# Estimates from a network trained on simulations

Compound	Space group	System	Method	Remark	Formation energy with the Fermi level at midgap [eV]
AgVP2Se6	P1	phosphorus-on-selenium antisite defect, in the growth that favours it most	ML-r2SCAN+rVV10 with HSE06 band edges	further charges may be stable	1.3